Estimated by a model fitted to DFT

alpha-quartz SiO2 (P3221), Si monovacancy and a single Ca atom replacing Si on neighbouring sites
functional: estimated HSE06
remark: shallow levels aren't counted
ε(+2/+1) − E_V: 0.4 eV

Cu2O (Pn-3m), S on O's site next to Sc on Cu's site
functional: surrogate HSE06
remark: shallow levels aren't counted
E(+2/+1) − E_VBM: 1.03 eV

ZnTe (F-43m), Zr migration by the interstitial mechanism, zinc-blende, charge 0
functional: surrogate HSE06
migration barrier: 1.42 eV

diamond (C), Ga_C-P_C pair
functional: ML-predicted HSE06
remark: shallow levels aren't counted
transition level above valence band (+2/+1): 0.03 eV

β-Si3N4, Be on the Si sublattice as a nearest neighbour of Sn on the Si sublattice
functional: surrogate HSE06
remark: shallow levels aren't counted
-1/-2 charge-state transition energy above the VBM: 1.57 eV

rutile TiO2, 1NN complex of interstitial K with P occupying one O site
functional: ML-estimated HSE06
remark: shallow levels aren't counted
transition level above valence band (+6/0): 2.05 eV

Ge (Fd-3m), diffusing Cr interstitials in charge state 0, diamond-cubic
functional: ML-predicted HSE06
migration energy: 0.54 eV

silicon, interstitial C atom as a nearest neighbour of a single Si interstitial
functional: surrogate HSE06
complex binding energy with E_F at the conduction band's bottom: 3.09 eV

monoclinic ZrO2, complex of As replacing an O atom and a V_O vacancy
functional: ML-predicted HSE06
remark: shallow levels aren't counted
ε(+5/+3) measured down from the conduction band edge: 3.44 eV

zinc-blende ZnS (F-43m), first-neighbour pair formed by C substituting for S and a single Na atom replacing Zn
functional: estimated HSE06
remark: shallow levels aren't counted
ε(-1/-2) above the valence band maximum: 1.78 eV

2H-WSe2 (P63/mmc), Li atom occupying a W site next to interstitial Fe
functional: ML-HSE06
remark: shallow levels aren't counted
(0/-1) level measured from the valence band maximum: 0.43 eV

wurtzite AlN, Zn on the Al sublattice as a nearest neighbour of Zn on the Al sublattice
functional: ML-HSE06
binding energy at E_F = the valence band's top: 0.06 eV

cubic BN, Si on B's site next to Sr on B's site
functional: surrogate HSE06
remark: shallow levels aren't counted
+2/+1 charge-state transition energy above the VBM: 0.44 eV

wurtzite BeO, Si_O-V_O pair
functional: ML-HSE06
remark: shallow levels aren't counted
transition level for +1/0 relative to the VBM: 3.95 eV

cubic Y2O3 (Ia-3), Ta occupying one Y site immediately neighbouring one O atom in an interstitial position
functional: estimated HSE06
defect-pair binding energy for Ta_Y(0) + O_i(-2) → Ta_Y–O_i(-2): 0.23 eV

bixbyite In2O3 (Ia-3), nearest-neighbour pair of the S-on-O substitution and In occupying one O site
functional: ML-estimated HSE06
energy gain upon In_O(+3) + S_O(0) → In_O–S_O(+3): 0.86 eV

rock-salt MgO, complex of S on the O sublattice and the C interstitial at nearest-neighbour separation
functional: estimated HSE06
binding energy at E_F = the conduction band's bottom: 0.39 eV

GaP (F-43m), migration of interstitial N, zinc-blende, charge +1
functional: ML-predicted HSE06
long-range migration barrier: 1.62 eV

ZrSiO4 (I41/amd), single Sr atom replacing Si and Ca occupying one Zr site on neighbouring sites
functional: estimated HSE06
binding energy (positive if they attract) (Ca_Zr(-2) + Sr_Si(+1) → Ca_Zr–Sr_Si(-1)): 1.3 eV

zinc-blende boron arsenide (F4̄3m), migration of the vanadium interstitial, q = 0
functional: surrogate DFT (r2SCAN)
migration barrier: 2.64 eV

rutile SnO2, complex of a magnesium atom occupying a tin site and nitrogen at an oxygen site
functional: ML-predicted HSE06
energy released by the reaction Mg_Sn(0) + N_O(+2) → Mg_Sn–N_O(+2): 3.76 eV

fluorite CaF2, Hf at a site normally held by Ca in the first coordination shell of the Cl_F substitutional defect
functional: ML-predicted HSE06
charge-conserving binding energy for Cl_F(0) + Hf_Ca(0) → Cl_F–Hf_Ca(0): 0.75 eV

zinc-blende AlAs (F$\bar{4}$3m), vanadium hopping between interstitial positions, +2 charge state
functional: surrogate DFT-r2SCAN
migration barrier: 1.67 eV

wurtzite GaN, extra, interstitial chlorine atom beside cadmium substituting for gallium
functional: estimated HSE06
binding energy at E_F = the conduction band's bottom: -0.03 eV

alpha-Al2O3, substitutional Ag on the Al sublattice paired with Te substituting for O
functional: ML-predicted HSE06
remark: shallow levels aren't counted
thermodynamic charge transition level (+5/+4) from the valence band: 0.04 eV

SiGe, ordered as zinc blende (the real alloy is random), complex of a Si vacancy and a Ni interstitial
functional: ML-HSE06
binding energy for v_Si(-1) + Ni_i(0) → v_Si–Ni_i(-1): 1.16 eV

Hf0.5Zr0.5O2 in hafnia's polar orthorhombic form, with Hf and Zr in alternate (001) planes, complex of a Mg_Zr substitution and substitutional nitrogen on the oxygen sublattice
functional: ML-HSE06
binding energy for Mg_Zr(-2) + N_O(+1) → Mg_Zr–N_O(-1): 0.72 eV

4H-SiC, interstitial Na directly beside one F atom in place of a host C atom
functional: ML-HSE06
stabilization energy of the pair in F_C(-1) + Na_i(+1) → F_C–Na_i(0): 1.84 eV

HfSiO4 (I41/amd), 1NN complex of P occupying one Si site with interstitial Ni
functional: ML-HSE06
binding energy (positive if they attract) (between neutral defects): 1.32 eV

GaSb-I, substitutional zirconium on the gallium sublattice beside substitutional chlorine on the antimony sublattice
functional: ML-estimated HSE06
reaction energy gain for Cl_Sb(+1) + Zr_Ga(+1) → Cl_Sb–Zr_Ga(+2): 0.19 eV

A-type La2O3, single K atom replacing La and Si on the La sublattice side by side
functional: ML-predicted HSE06
binding energy with the Fermi level at mid-gap: 0.67 eV

ZnSe (F-43m), interstitial gallium diffusion, zinc-blende, charge -1
functional: ML-predicted r2SCAN
migration energy: 0.97 eV